Estimates, from a fitted model

Columns: ML-estimated modulus of elasticity [GPa]; ML-estimated indentation hardness [GPa]; ML-estimated Debye temperature [K]; ML-estimated formation enthalpy [eV per atom]
ZrNbTiVNiC5: 360 18 665 -0.60
Li0.94S0.06: 12 0.17 347 -0.24
InBMo: 240 6.8 416 -0.20
V2As0.1P0.9C: 350 9 710 -0.71
Zr2Al0.17Sb0.83C: 210 5.9 407 -0.99
Ti3Si0.4Ge0.6C2: 320 3.3 728 -0.90
Cr2Te: 79 2.9 243 -0.17
Nb1.71Y1.29: 74 2.1 233 -0.01
C10Mg9: 140 6.2 665 0.09
La2Co16.04Ti0.96: 140 4.2 337 -0.10
Ba0.94Sr0.06O: 90 3.3 287 -2.86
Ba0.92Ni4Sb9.56Sn2.44: 100 4.7 251 -0.31
KAl9Te2: 63 3.0 305 -0.26
ZrGdTiTaVC5: 350 19 553 -0.74
FeInSb: 90 3.3 243 -0.05
SrSn2: 52 1.7 210 -0.53
Co0.9Sn0.1: 200 3.7 408 -0.03
H2RuSe3: 46 2.4 216 -0.24
P63/mmc Mn0.41Fe0.59: 200 5.5 437 -0.03
Si3PbS4: 45 1.9 231 -0.59
Zr0.6Nb0.4C: 460 28 717 -0.96
Pd2N2O: 100 6.1 298 0.06
I4/mmm TiZn12: 130 3.6 331 -0.11
TiGe0.0304Ni1.4896Al5: 190 7.2 552 -0.48